Estimates from a network trained on simulations for known or invented materials:

ML-r2SCAN with HSE06 band edges gives PdGa in contact with AlP(001) (remark: this method failed a lab check) an electron barrier of 0.88 eV.

ML-r2SCAN with HSE06 band edges predicts that NiGa in contact with GaP(001) (remark: this method failed a lab check) has an electron barrier of 1.26 eV.

ML-r2SCAN with HSE06 band edges gives MgPd in contact with AlGaAs₂(001) (remark: this method failed a lab check) an electron barrier of 0.89 eV.

ML-r2SCAN with HSE06 band edges predicts that NbCrN in contact with diamond(111) (remark: this method failed a lab check) has an electron barrier of 4.23 eV.

ML-r2SCAN with HSE06 band edges gives Sc3In on 4H-SiC(000-1) (remark: this method failed a lab check) an electron barrier of 0.95 eV.

ML-r2SCAN with HSE06 band edges gives Na on BP(110) (remark: this method failed a lab check) an electron barrier of 1.21 eV.

ML-r2SCAN with HSE06 band edges gives VCoSi in contact with Si(111) (remark: this method failed a lab check) an electron barrier of 0.52 eV.

ML-r2SCAN with HSE06 band edges gives Be₄B in contact with O-terminated diamond(001) (remark: this method failed a lab check) an electron barrier of 2.77 eV.

ML-r2SCAN with HSE06 band edges predicts that NbPtSi on GaP(001) (remark: this method failed a lab check) has an electron barrier of 1.24 eV.

ML-r2SCAN with HSE06 band edges gives ZrZn₂ in contact with AlGaN₂(000-1) (remark: this method failed a lab check) an electron barrier of 1.84 eV.

ML-r2SCAN with HSE06 band edges predicts that LaRh₂ in contact with AlN(000-1) (remark: this method failed a lab check) has an electron barrier of 2.63 eV.

ML-r2SCAN with HSE06 band edges gives V₃B₂ in contact with Si(001), with segregated Sb (remark: this method failed a lab check) an electron barrier of 0.39 eV.